Surrogate-model predictions

We ran ML-predicted r2SCAN+rVV10 on AlInAs₂(100) [zincblende (110)] on NdOBr(001) and found that its work of separation per unit area is 0.3 J m-2.